Formula  Symmetry  Theory  Result
SrCa2Sn3Te6  C2/m  ML-DFT (r2SCAN)  κL (avg., isotopically pure, 300 K, r2SCAN-BTE) 1.06 W/(m K)
NASICON-type AgZr2(PO4)3  -  ML-DFT (r2SCAN)  static relative permittivity 11.8